Properties predicted by machine learning for known or invented materials:

When rhombohedral barium silver aluminum germanide (BaAgAl$_4$Ge$_2$) (R-3m, No. 166) is calculated with ML-r2SCAN, the least unscreened plasma energy over polarisations is 2.09 eV. When monoclinic Ac$_4$Cr$_2$TeSe (P2/m, No. 10) is calculated with ML-r2SCAN+rVV10, the least unscreened plasma energy over polarisations is 1.19 eV. We ran ML-r2SCAN on tetragonal intermetallic CaIrSn (P4/mmm, No. 123) and found that its least unscreened plasma energy over polarisations is 3.10 eV. We ran ML-r2SCAN on tetragonal intermetallic SrZrRh (P4/nmm, No. 129) and found that its least unscreened plasma energy over polarisations is 1.83 eV. We ran ML-r2SCAN on tetragonal intermetallic Hf$_3$Pt$_{12}$In (P4/mmm, No. 123) and found that its least unscreened plasma energy over polarisations is 2.15 eV. When rhombohedral intermetallic Mg$_4$In$_2$FeCo (R3m, No. 160) is calculated with ML-r2SCAN, the least unscreened plasma energy over polarisations is 2.46 eV. We ran ML-r2SCAN on BaC6 (P63/mmc) and found that its least unscreened plasma energy over polarisations is 2.64 eV. We ran ML-r2SCAN on hexagonal yttrium cobalt aluminum germanide (Y$_3$CoAl$_3$Ge$_2$) (P-62m, No. 189) and found that its least unscreened plasma energy over polarisations is 2.54 eV. We ran ML-r2SCAN+rVV10 on tetragonal magnesium silver antimonide (MgAgSb$_2$) (P4/nmm, No. 129) and found that its least unscreened plasma energy over polarisations is 4.57 eV. We ran ML-r2SCAN on Cr3RhIr2 (P2/m) and found that its least unscreened plasma energy over polarisations is 3.90 eV. We ran ML-r2SCAN on tetragonal intermetallic Zr$_2$VIr (P4/mmm, No. 123) and found that its least unscreened plasma energy over polarisations is 2.82 eV. When ZrNbRu2 (P4/mmm) is calculated with ML-r2SCAN, the least unscreened plasma energy over polarisations is 4.52 eV.